# Values estimated by a neural network for known or invented materials (not first-principles results)

* PbInTiS4(121) (Pnma): ML-r²SCAN vacuum work function 4.8 eV
* YV3Cu3(010) (Cmmm): ML-r²SCAN vacuum work function 3.0 eV